These calculated values have been blurred a little, so none is exact

According to approximate HSE06, a Be_Ga substitution paired with a H interstitial in CuAu-I ordered InGaAs2 (P-4m2) (an ordered alloy) has a binding energy for all-neutral constituents of 0.62 eV.
At the approximate HSE06 level, the In_Zn-Na_Zn pair in wurtzite ZnO (P63mc) (remark: a level of Na_Zn may be missing) shows an association energy for In_Zn(+1) + Na_Zn(-1) → In_Zn–Na_Zn(0) of 0.39 eV.
According to approximate HSE06, the nearest-neighbour pair of the C_N substitutional defect and C occupying one N site in wurtzite GaN (P63mc) has a binding energy (attraction positive) for C_N(+1) + C_N(+1) → C_N–C_N(+2) of 3.17 eV.
According to approximate HSE06, a complex of substitutional fluorine on the oxygen sublattice and nitrogen in place of one oxygen atom in cubic Y2O3 (Ia-3) has a binding energy in the neutral charge state of 3.77 eV.
According to approximate HSE06, the 1NN complex of the Zn-on-Sn substitution with a vacancy left by a missing O atom in rutile SnO2 has an energy released by the reaction Zn_Sn(-2) + v_O(+2) → Zn_Sn–v_O(0) of 2.6 eV.
At the approximate HSE06 level, Sc on Si's site next to interstitial O in 4H-SiC shows a reaction energy gain for Sc_Si(0) + O_i(+1) → Sc_Si–O_i(+1) of 1.14 eV.
According to approximate HSE06, a complex of an As_Ge substitution and S substituting for Ge in alpha-Ge has a binding energy, neutral complex from neutral partners of 0.87 eV.
At the approximate HSE06 level, the first-neighbour pair formed by a vacant In site and C at a site normally held by P in zinc-blende InP (remark: C_P–v_In(0) can rearrange into a lower defect; C_P–v_In can rearrange into a lower defect; v_In(0) can rearrange into a lower defect; the host may rearrange around v_In(0); v_In can rearrange into a lower defect) shows a E_B (neutral) of 1.9 eV.
According to approximate HSE06, Si on As's site next to interstitial H in zinc-blende BAs has a binding energy with the Fermi level at mid-gap of 1.29 eV.
According to approximate HSE06, C on O's site next to Y on Al's site in sapphire (Al2O3) (remark: C_O–Y_Al(-2) has rearranged away from the named sites) has an energy gain upon C_O(-2) + Y_Al(0) → C_O–Y_Al(-2) of 0.33 eV.
At the approximate HSE06 level, substitutional La on the Hf site next to Sr at a site normally held by Hf in polar orthorhombic HfO2 (Pca21) shows an association energy for La_Hf(-1) + Sr_Hf(-2) → La_Hf–Sr_Hf(-3) of 0.2 eV.
According to approximate HSE06, B on Si's site next to a vacancy of Ge in zinc-blende SiGe (F-43m) (an ordered alloy) (remark: B_Si–v_Ge(-2) can rearrange into a lower defect; B_Si(-1) can rearrange into a lower defect; v_Ge(-3) can rearrange into a lower defect) has a binding energy (Fermi level at the conduction band's bottom) of -0.72 eV.
At the approximate HSE06 level, a single C atom replacing O as a nearest neighbour of the C-on-O substitution in HfZrO4 (Pc) (an ordered alloy) (remark: the host may rearrange around C_O–C_O(+8); C_O–C_O(+8) may not be converged; the host may rearrange around C_O(+4); a level of C_O–C_O may be missing) shows an energy lowering upon pairing, C_O(+4) + C_O(+4) → C_O–C_O(+8) of -0.96 eV.
According to approximate HSE06, the V_O-V_O complex in wurtzite BeO (remark: v_O–v_O(+4) may not be converged) has an association energy for v_O(+2) + v_O(+2) → v_O–v_O(+4) of -2.48 eV.
According to approximate HSE06, a complex of substitutional Sn on the Ga sublattice and a F_i interstitial in InGaZnO4 (P2/m) (an ordered alloy) (remark: F_i can rearrange into a lower defect) has a complex binding energy for total charge +1 of 0.84 eV.
According to approximate HSE06, the Sr_Zr-F_i complex in baddeleyite (ZrO2) (remark: Sr_Zr–F_i(0) can rearrange into a lower defect; the host may rearrange around Sr_Zr–F_i(0); Sr_Zr–F_i can rearrange into a lower defect; the host may rearrange around Sr_Zr(0); the host may rearrange around F_i(0); F_i can rearrange into a lower defect) has a binding energy, neutral complex from neutral partners of 1.57 eV.
At the approximate HSE06 level, Al on In's site next to Mo on In's site in bixbyite In2O3 shows a stabilization energy of the pair in Al_In(0) + Mo_In(+1) → Al_In–Mo_In(+1) of 0.12 eV.
At the approximate HSE06 level, carbon substituting for nitrogen next to a H_i interstitial in sinoite (Si2N2O) (remark: C_N–H_i(-2) is lower with its parts further apart) shows a pair binding energy (C_N(-1) + H_i(-1) → C_N–H_i(-2)) of -0.64 eV.
At the approximate HSE06 level, the As_Ga-H_i complex in zinc-blende GaAs shows a binding energy (positive if they attract) (Fermi level at mid-gap) of 1.37 eV.
At the approximate HSE06 level, a single La vacancy in the first coordination shell of the H_i defect in hexagonal La2O3 (P-3m1) (remark: the host may rearrange around v_La–H_i(0); the host may rearrange around v_La(0)) shows a binding energy (positive if they attract) (between neutral defects) of 5.23 eV.
According to approximate HSE06, a single Li atom replacing Mg and Li substituting for Mg side by side in rock-salt MgO has a complex binding energy with E_F at the valence band's top of 0.13 eV.
At the approximate HSE06 level, Nb on the Ti sublattice next to the Mg_Ti substitutional defect in anatase TiO2 (I41/amd) shows a binding energy (positive if they attract) (between neutral defects) of 3.21 eV.
At the approximate HSE06 level, a complex of a C atom occupying a Si site and a Cl atom at an interstitial site in Si-I shows a binding energy associated with C_Si(0) + Cl_i(+1) → C_Si–Cl_i(+1) of 0.31 eV.
According to approximate HSE06, tin on the carbon site next to interstitial carbon in diamond (remark: Sn_C–C_i(+1) may not be converged) has a binding energy (attraction positive) for Sn_C(0) + C_i(+1) → Sn_C–C_i(+1) of 2.07 eV.